# Neural-network predictions for possibly hypothetical materials (not simulated directly)

[ML-r²SCAN with HSE06's shift] silicon boron oxynitride glass (B/(Si+B) = 0.41, N/(N+O) = 0.5) (remark: a learned potential made the glass; this method failed a lab check): predicted E_Tauc = 5.0 eV
[ML-r²SCAN with HSE06's shift] Te0.53Ge0.28As0.19 glass (remark: a learned potential made the glass; this method failed a lab check): predicted E_Tauc = 0.6 eV
[ML-r²SCAN with HSE06's shift] aluminum silicon oxynitride glass (Si/(Al+Si) = 0.35, N/(N+O) = 0.32) (remark: a learned potential made the glass; this method failed a lab check): predicted E_Tauc = 5.1 eV
[ML-r²SCAN with HSE06's shift] Te0.48Ba0.29Ag0.23 glass (remark: a learned potential made the glass; this method failed a lab check): predicted E_Tauc = 1.8 eV
[ML-r²SCAN with HSE06's shift] Bi0.49Se0.31Te0.2 glass (remark: a learned potential made the glass; this method failed a lab check): predicted E_Tauc = 0.9 eV
[ML-r²SCAN with HSE06's shift] amorphous C47Hf42Zr11 oxide (remark: a learned potential made the glass; this method failed a lab check): predicted E_Tauc = 5.4 eV
[ML-r²SCAN with HSE06's shift] amorphous As18Sb23S35Se24 (remark: a learned potential made the glass; this method failed a lab check): predicted E_Tauc = 1.6 eV
[ML-r²SCAN with HSE06's shift] Si0.42Li0.38Al0.2O1.33 glass (remark: a learned potential made the glass; this method failed a lab check): predicted E_Tauc = 6.4 eV
[ML-r²SCAN with HSE06's shift] Hf0.6Y0.4O1.8 glass (remark: a learned potential made the glass; this method failed a lab check): predicted E_Tauc = 5.5 eV
[ML-r²SCAN with HSE06's shift] Hf0.57Zr0.23La0.16Y0.04O1.9 glass (remark: a learned potential made the glass; this method failed a lab check): predicted E_Tauc = 5.4 eV
[ML-r²SCAN with HSE06's shift] Se0.76Al0.16As0.08 glass (remark: a learned potential made the glass; this method failed a lab check): predicted E_Tauc = 1.5 eV
[ML-r²SCAN with HSE06's shift] amorphous Ge66S26B8 oxynitride with 25% N (remark: a learned potential made the glass; this method failed a lab check): predicted E_Tauc = 4.1 eV
[ML-r²SCAN with HSE06's shift] strontium oxynitride glass (N/(N+O) = 0.27) (remark: a learned potential made the glass; this method failed a lab check): predicted E_Tauc = 2.3 eV
[ML-r²SCAN with HSE06's shift] hafnium magnesium zirconium oxynitride glass (Mg/(Hf+Mg+Zr) = 0.29, Zr/(Hf+Mg+Zr) = 0.27, N/(N+O) = 0.83) (remark: a learned potential made the glass; this method failed a lab check): predicted E_Tauc = 2.9 eV
[ML-r²SCAN with HSE06's shift] Te0.53Nb0.44S0.03 glass (remark: a learned potential made the glass; this method failed a lab check): predicted E_Tauc = 1.6 eV
[ML-r²SCAN with HSE06's shift] Te0.71Se0.22Sb0.07 glass (remark: a learned potential made the glass; this method failed a lab check): predicted E_Tauc = 0.6 eV
[ML-r²SCAN with HSE06's shift] a-SiTaOx (Si:Ta = 96:4) (remark: a learned potential made the glass; this method failed a lab check): predicted E_Tauc = 6.7 eV
[ML-r²SCAN with HSE06's shift] Ga0.61Si0.39O1.7 glass (remark: a learned potential made the glass; this method failed a lab check): predicted E_Tauc = 4.2 eV
[ML-r²SCAN with HSE06's shift] Al0.33Zr0.33Ti0.19Y0.15O1.76 glass (remark: a learned potential made the glass; this method failed a lab check): predicted E_Tauc = 4.5 eV
[ML-r²SCAN with HSE06's shift] Si0.72Zr0.28O2 glass (remark: a learned potential made the glass; this method failed a lab check): predicted E_Tauc = 5.9 eV
[ML-r²SCAN with HSE06's shift] Ta0.51Si0.26Al0.23O2.14 glass (remark: a learned potential made the glass; this method failed a lab check): predicted E_Tauc = 4.9 eV
[ML-r²SCAN with HSE06's shift] silicon zirconium boron aluminum oxynitride glass (Zr/(Si+Zr+B+Al) = 0.21, B/(Si+Zr+B+Al) = 0.19, Al/(Si+Zr+B+Al) = 0.13, N/(N+O) = 0.38) (remark: a learned potential made the glass; this method failed a lab check): predicted E_Tauc = 3.9 eV
[ML-r²SCAN with HSE06's shift] niobium magnesium oxynitride glass (Mg/(Nb+Mg) = 0.26, N/(N+O) = 0.49) (remark: a learned potential made the glass; this method failed a lab check): predicted E_Tauc = 3.0 eV
[ML-r²SCAN with HSE06's shift] Al0.83B0.17Ox glass (remark: a learned potential made the glass; this method failed a lab check): predicted E_Tauc = 5.9 eV
[ML-r²SCAN with HSE06's shift] silicon calcium boron oxynitride glass (Ca/(Si+Ca+B) = 0.41, B/(Si+Ca+B) = 0.15, N/(N+O) = 0.39) (remark: a learned potential made the glass; this method failed a lab check): predicted E_Tauc = 5.0 eV
[ML-r²SCAN with HSE06's shift] amorphous Sb18Ge28Se44S10 (remark: a learned potential made the glass; this method failed a lab check): predicted E_Tauc = 1.1 eV
[ML-r²SCAN with HSE06's shift] B0.39Y0.31Si0.3O1.65 glass (remark: a learned potential made the glass; this method failed a lab check): predicted E_Tauc = 6.6 eV
[ML-r²SCAN with HSE06's shift] silicon magnesium oxynitride glass (Mg/(Si+Mg) = 0.37, N/(N+O) = 0.52) (remark: a learned potential made the glass; this method failed a lab check): predicted E_Tauc = 4.9 eV
[ML-r²SCAN with HSE06's shift] Te0.49Se0.42As0.09 glass (remark: a learned potential made the glass; this method failed a lab check): predicted E_Tauc = 0.7 eV
[ML-r²SCAN with HSE06's shift] amorphous Hf44Al32Ta24 oxide (remark: a learned potential made the glass; this method failed a lab check): predicted E_Tauc = 5.0 eV
[ML-r²SCAN with HSE06's shift] Al0.65Te0.28Ti0.07O1.68 glass (remark: a learned potential made the glass; this method failed a lab check): predicted E_Tauc = 4.1 eV
[ML-r²SCAN with HSE06's shift] amorphous Al52Si34Zr14 oxide (remark: a learned potential made the glass; this method failed a lab check): predicted E_Tauc = 5.7 eV